Machine-learning estimates for real and hypothetical materials (not first-principles results).

With ML-r²SCAN+rVV10, we obtain for the NbSi2 homobilayer (remark: this method failed a lab check) a work of separation of 0.396 J/m².